Estimates, from a fitted model

# ML-estimated bulk modulus B [GPa]; ML-estimated thermal conductivity κ [W/m·K]; ML-estimated highest optical phonon frequency [cm^-1]; ML-estimated Debye temperature Θ_D [K]
LaMn0.77Ga0.23O3, 152, 2.77, 656, 427
Ga5CoDy, 95, 37.2, 270, 371
Mo3Sb5.93Te1.07, 112, 3.76, 270, 278
Cu3Pt5, 229, 72, 226, 296
SrCuC2S6, 31.1, 1.05, 1172, 258
YbTi3Al3Co6, 162, 16.4, 383, 485
TiCs4I9Br3, 9.6, 0.322, 232, 99.1
Cu3N0.931P0.049O0.05, 116, 4.14, 660, 312